Neural-network predictions for known or invented materials (not calculations)

At the ML-RPBE level, the (110) face of tetragonal C1 Mg1 N2 [#122] shows an adsorption energy of CO by RPBE of -0.1 eV. At the ML-r2SCAN+rVV10 with HSE06 band edges level, Al (100) (Fm-3m) deposited on LaCuO₂ (01-12) (R-3m) (remark: this method failed a lab check) shows an electron barrier of 1.1 eV. At the ML-DFT-r2SCAN level, the (30-32) face of hexagonal Sc5 Tm1 [#189] shows a work function of 3.3 eV. According to ML-DFT-r2SCAN, the interface between crystalline IrZn and a-ZrO₂ (remark: a learned potential made the glass; this method failed a lab check) has an effective work function of 4.5 eV. According to ML-r2SCAN+rVV10, the (01-12) face of rhombohedral Al3 Nb2 Ni1 [#166] has a surface energy of 2.6 J/m². According to ML-DFT-r2SCAN, monoclinic Ba1 Ca1 Ge1 [#15] (at T = 300 K) has an isotopically pure lattice thermal conductivity of 1.2 W/(m K). According to ML-DFT-r2SCAN, the (010) face of monoclinic Hg2 Se3 Zn1 [#9] has a surface energy of 0.3 J/m². According to ML-DFT-r2SCAN, monoclinic ordered Y₂Te₂.₅S₀.₅ [#8] has an electronic permittivity by r2SCAN of 8. At the ML-r2SCAN+U level, Tl2NiCrF6 [I4/mmm] shows a mean electron mass of 0.8 electron masses. At the ML-DFT-r2SCAN level, the (100) surface of Pt6Cu16In7 [Fm-3m] shows a surface energy of 1.3 J/m². At the ML-DFT-r2SCAN level, rhombohedral Sc1 Si12 [#166] shows a mean linear thermal expansion at 300 K of 4 ppm/K. According to ML-r2SCAN+rVV10, amorphous Ga₂O₃/ZnO/TeO₂-doped SnO₂ (12.4 mol% Ga₂O₃, 5.6 mol% ZnO and 3.4 mol% TeO₂) (remark: a learned potential made the glass) has a density of 6.3 g/cm³. At the ML-DFT-r2SCAN level, orthorhombic Mg2 Sn3 Y1 [#65] shows an estimated band gap of 0.0 eV. According to ML-DFT-HSE06, amorphous Ge₄₆Te₃₈S₁₆ (remark: a learned potential made the glass) has an estimated gap without tail states of 1.4 eV. At the ML-DFT-HSE06 level, a vacant Ga site in orthorhombic Cu2 Ga2 S1 Te3 [#42] (remark: further charges may be stable) shows a transition level above valence band (0/-1) of 0.0 eV. At the ML-DFT-r2SCAN level, Ba16TiSn7O32 [C2/m] shows a static permittivity of 22. According to ML-DFT-r2SCAN, PdSb on ZnO(10-10) has an interface energy of 1.2 J/m². At the ML model of a dielectric-dependent hybrid+SOC level, the SrSnₓTi₁₋ₓO₃ (x = 0.25)/BaTiO₃ heterojunction, coherently strained to (001)-oriented BaZr₀.₇₅Sn₀.₂₅O₃ (remark: this method failed a lab check) shows a hole barrier from the first layer into the second of -0.2 eV. According to ML-DFT-HSE06, a substitutional B impurity at the Si site in trigonal C1 Si1 [#156] (remark: further charges may be stable) has a transition level above valence band (0/-1) of 0.3 eV. According to ML-DFT-r2SCAN, tetragonal Ag2 Cu1 Sb1 [#123] has an energy of formation of 0.1 eV per atom. According to ML-r2SCAN with hybrid band edges, the InAs/a-AlNbO₄ interface (remark: a learned potential made the glass; this method failed a lab check) has an electron barrier of 2.5 eV. At the ML-DFT-r2SCAN level, CaSrSb [Imm2] shows a resistivity at 300 K of 97 μΩ cm. According to ML-DFT-r2SCAN, monoclinic Ge4 Mo3 N9 [#6] has an energy of formation of -0.4 eV per atom. At the ML-r2SCAN+rVV10 with HSE06 band edges level, SmRh (100) (Pm-3m) deposited on Y₂O₃ (110) (Ia-3) (remark: this method failed a lab check; 4f levels left out) shows an electron barrier of 1.7 eV.